| formula | space group | system | functional | remark | result |
|---|---|---|---|---|---|
| VPdCuP₂ | Pmm2 | - | ML-DFT (r2SCAN) | - | second-order elastic constant C44 59.4 GPa |
| WGeMn₆ | I4/mmm | - | ML-DFT (r2SCAN) | - | atomisation energy per atom 3.88 eV/atom |
| SrCu₂HgS₄ | P6₃/mmc | - | ML-DFT (r2SCAN) | - | atomisation energy per atom 3.37 eV/atom |
| Ag₂VO₂(AsO₄) | P1̄ | O-site N (N(O)) | ML-r²SCAN with HSE06 band edges | further charges may be stable | (0/+) charge transition level below the CBM 2.28 eV |
| RuW₂Mo₈ | C2/m | - | ML-DFT (r2SCAN) | - | light transmittance τ_v of a 10 nm layer 13.4 % |
| AgInSnS₄ | I4̄ | - | ML-DFT (r2SCAN) | - | electronic band gap at the r2SCAN level without SOC 1.54 eV |
| Hf₅Mg₃Cd₂O₁₅ | Cm | - | ML-PBE0 | - | predicted direct gap E_g^dir 5.48 eV |
| Ca₂₈Y₂Ga₃Ni₇ | P4̄2₁c | - | ML-DFT (r2SCAN) | - | RMS Fermi velocity 2.19 ×10⁵ m/s |